According to ML-r2SCAN+rVV10, the HfN (100)–1L-WSSe (S side down) interface has an unrelaxed work of adhesion of 1.42 J m-2.

At the ML-HSE06 level, Cl on S's site in Nd10S19 (P42/n) (remark: further charges may be stable; 4f levels left out) shows a (+/0) level relative to the valence band maximum of 1.19 eV.

At the ML-r2SCAN level, Sr4GaO6 (C2/c) shows a shear modulus G of 40.1 GPa.

At the ML-r2SCAN with HSE06 band edges level, the point defect Dy(Sr) in Ga2SrGe2O8 (P21/c) (Δμ at the growth limit of lowest defect ΔHf) (remark: further charges may be stable) shows a defect formation energy at mid-gap of 0.30 eV.

According to ML-HSE06 with spin-orbit coupling where it matters, InZnPTe (R3m) (carriers: both) has an average electron effective mass of 0.098 m0.

At the ML-r2SCAN+rVV10 level, CaLa2O4 (C2/m) (at 300 K) shows an isotopically pure κph of 3.9 W/mK.

According to ML-r2SCAN+rVV10, a (210) slab of LaCuMnSe3 (lanthanum copper manganese selenide) (P-42m) (from the bulk band edges) has an ionization potential of 4.85 eV.

At the ML-r2SCAN+U level, K3LiFeWO8 (P3m1) shows a predicted band gap of 2.03 eV.

At the ML-r2SCAN+rVV10 with HSE06 band edges level, Fd-3m Mg2GeO4(111) on I-4 Cu2ZnSnS4(100) shows a valence band lineup (Mg2GeO4 measured from Cu2ZnSnS4) of -3.06 eV.

According to ML-r2SCAN, CrCeOS2 (C2/m) has a predicted band gap of 0.00 eV.

At the ML-r2SCAN+rVV10 with HSE06 band edges level, the TaSe2–1L-WSi2N4 interface (remark: this method failed a lab check) shows an n-type Schottky barrier height of 2.33 eV.

At the ML-HSE06 level, the point defect Sb(As) in Mg6Sb2AsP (P21/c) (remark: further charges may be stable) shows a (+/0) level relative to the valence band maximum of 0.01 eV.